# Approximate values from a learned model (not simulated directly)

Within ML-r2SCAN and r2SCAN+rVV10, Ca2CdBiSb (space group Cmc2_1) is found to have an electronic permittivity of 12.5.
Within ML-DFT (r2SCAN), Zn5Si8O21 (space group C2) is found to have a bulk modulus of 56 GPa.
Within ML-hybrid DFT (HSE06), a substitutional W impurity at the vanadium site (W_V) in Sr2VN3 (space group C2/c) (remark: further charges may be stable) is found to have a transition level above valence band (+1/0) of 2.37 eV.
an Y5Si3/gallium nitride (0001) Schottky contact was studied in ML-DFT (r2SCAN), where its interface energy equals 0.28 J/m².
Within ML-DFT (r2SCAN), MgBe2N2 (0001) (space group P-3m1) (from the bulk band edges) is found to have an ionization potential of 4.41 eV.
amorphous Zn0.4Si0.28W0.2Ge0.12Ox was studied in ML-r2SCAN+rVV10 (remark: a learned potential made the glass), where its density equals 4.62 g/cm³.
Within ML-r2SCAN with hybrid band edges, a film of a-Tm0.8Hf0.2O1.16N0.29 on gallium nitride (remark: a learned potential made the glass; this method failed a lab check; 4f levels left out) is found to have an electron barrier of 1.24 eV.
AgGaO2 (10-14) (space group R3m) (from the bulk band edges) was studied in ML-DFT (r2SCAN), where its ionization potential equals 5.42 eV.
monolayer arsenene on Pd(110) was studied in ML-r2SCAN+rVV10, where its unrelaxed work of separation equals 2.64 J/m².
Within ML-r2SCAN+rVV10, Y2CuSb4 (space group C2/m) is found to have an estimated band gap of 0.00 eV.
CsRbMnCu2S4 (space group Ibam) was studied in ML-GW (G0W0 from HSE06), where its estimated band gap equals 1.05 eV.
An interstitial H atom (H_i) in Sr(NO3)2 (space group Pa-3) was studied in ML-hybrid DFT (HSE06) (remark: further charges may be stable), where its transition level above valence band (+1/0) equals 3.04 eV.
the cubic scandium trialuminide (111)/cubic SiGe(110) interface was studied in ML-r2SCAN+rVV10 with HSE06 band edges (remark: this method failed a lab check), where its electron barrier equals 0.66 eV.
BaTiSi6 (space group P4/mmm) was studied in ML-DFT (r2SCAN), where its plasma frequency equals 3.73 eV.
BaSr5S6 (0001) (space group R-3m) (from the bulk band edges) was studied in ML-r2SCAN+rVV10, where its ionization potential equals 3.29 eV.
Within ML-r2SCAN with HSE06's shift, amorphous Ge53Sb10Te37 (remark: a learned potential made the glass; this method failed a lab check) is found to have an estimated Tauc gap of 0.32 eV.
Within ML-DFT (r2SCAN), (Te,Tm)O_x-inserted amorphous SiO2/HfO2 (inserted cations: 75% Te, 25% Tm) (remark: a learned potential made the glass; this method failed a lab check; the HfO2 is largely crystalline) is found to have a threshold shift of -0.679 V.
Within ML-r2SCAN with HSE06 band edges, a ScPd/beryllium telluride (110) Schottky contact (remark: this method failed a lab check) is found to have an electron barrier of 1.43 eV.
MnAs2 (space group Cmc2_1) was studied in ML-DFT (r2SCAN), where its plasma frequency equals 2.50 eV.
a nickel monosilicide/zinc telluride (110) Schottky contact was studied in ML-DFT (r2SCAN), where its interface energy equals 1.41 J/m².
Within ML-DFT (r2SCAN), ScTi3N4 (space group R-3m) is found to have a plasma frequency of 5.73 eV.
Within ML-DFT (r2SCAN), LaTa2AgRuSeO8 (space group P-1) is found to have an estimated band gap of 0.43 eV.
Immm CsS(101) on P63/mmc PtSb(10-10) was studied in ML-r2SCAN+rVV10 (remark: this method failed a lab check), where its work of separation equals 0.42 J/m².
Within ML-r2SCAN+rVV10, P63/mmc Zr2N2S(0001) on Pm-3m MgPd(110), fit 4 (remark: this method failed a lab check) is found to have a work of separation of 1.48 J/m².